Estimated by a model fitted to DFT

[surrogate HSE06] zinc-blende InP, Nb on In's site next to Ta on In's site: equilibrium binding energy at the valence band's top = -1.13 eV
[estimated HSE06] rutile SnO2 in P42/mnm, B_Sn-V_Sn pair (remark: shallow levels aren't counted): ε(+1/0) above the valence band maximum = 0.83 eV
[ML-predicted HSE06] C in Fd-3m, Ba migration by the interstitial mechanism, diamond-cubic, charge +2: rate-limiting migration barrier = 3.21 eV
[ML-HSE06] hexagonal La2O3 in P-3m1, interstitial Be next to interstitial Li: fixed-charge binding energy (q = -1) = 0.23 eV
[surrogate HSE06] α-quartz SiO2, Ca on Si's site next to interstitial Be: charge-conserving binding energy for Ca_Si(-2) + Be_i(+1) → Ca_Si–Be_i(-1) = 3.26 eV
[ML-estimated HSE06] diamond cubic Si in Fd-3m, interstitial C next to interstitial Na: binding energy at E_F = the valence band's top = 0.31 eV
[ML-predicted HSE06] 4H-SiC in P63mc, complex of the Sn-on-C substitution and the C-on-Si substitution at nearest-neighbour separation: association energy for C_Si(0) + Sn_C(+1) → C_Si–Sn_C(+1) = 2.18 eV
[ML-estimated HSE06] CdTe in F-43m, interstitial Mn diffusion, zinc-blende, charge 0: hopping barrier for long-range diffusion = 0.43 eV
[estimated HSE06] monoclinic Ga2O3, Ge_Ga-N_i pair: binding energy for Ge_Ga(+1) + N_i(+1) → Ge_Ga–N_i(+2) = -0.43 eV
[surrogate HSE06] monoclinic ZrO2, nearest-neighbour configuration of a single Ta atom replacing Zr and the N_i defect: energy lowering upon pairing, Ta_Zr(+1) + N_i(+3) → Ta_Zr–N_i(+4) = -0.14 eV
[ML-predicted HSE06] ZB GaAs, La_Ga-Ta_Ga complex: defect-pair binding energy for La_Ga(0) + Ta_Ga(+2) → La_Ga–Ta_Ga(+2) = 0.11 eV
[ML-predicted HSE06] wurtzite GaN, P on the N site paired with a Sb atom occupying a Ga site: energy released by the reaction P_N(0) + Sb_Ga(+2) → P_N–Sb_Ga(+2) = 0.03 eV
[estimated HSE06] InGaZnO4 in P2/m, first-neighbour pair formed by one Hf atom in place of a host In atom and Ca at a site normally held by Zn, an ordered alloy: binding energy (positive if they attract) (Ca_Zn(0) + Hf_In(+1) → Ca_Zn–Hf_In(+1)) = 0.13 eV
[ML-predicted HSE06] wurtzite AlN, arsenic atom occupying a nitrogen site next to a N_i interstitial (remark: shallow levels aren't counted): 0/-1 level relative to the VBM = 3 eV
[estimated r2SCAN] WS2, Ge(i) carrying total charge +2, bulk 2H: kinetic barrier to long-range diffusion = 1.43 eV
[ML-predicted r2SCAN] Al2O3, Br on the O site paired with a O vacancy, q = +3, corundum: activation energy for migration = 2.42 eV